Machine-learning estimates, not calculations

When P6_322 Ni3N(0001) with a Fd-3m YPt2(111) overlayer is calculated with ML-predicted r2SCAN+rVV10, the W_sep is 3.87 J m-2. We ran ML-predicted r2SCAN+rVV10 on P63/mmc Zr(0001) on R-3m PdCoO2(01-12) and found that its W_sep is 4.32 J m-2. When P63mc BeO(10-10) on Fm-3m NaCl(100) is calculated with ML-predicted r2SCAN+rVV10, the W_sep is 0.32 J m-2. We ran ML-predicted r2SCAN+rVV10 on Cmcm ZrSi2(021) on Pnma Ir2Si(100) and found that its W_sep is 4.54 J m-2.